formula; symmetry; theory; estimated band gap [eV]
HfTiBi2Au2O10; Cmc21; ML-HSE06 with spin-orbit coupling; 2.60